ML-r2SCAN+rVV10 predicts that the TiSe2–1L HfSe2 interface has a Wad (unrelaxed) of 0.3 J m-2.

ML-r2SCAN+rVV10 predicts that monolayer PtSe2 on Re(10-10) has a Wad (unrelaxed) of 3.5 J m-2.

ML-r2SCAN+rVV10 predicts that monolayer SnSe on Re(10-10) has a Wad (unrelaxed) of 3.3 J m-2.

ML-r2SCAN+rVV10 predicts that the NiAl (110)–1L HfS2 interface has a Wad (unrelaxed) of 0.6 J m-2.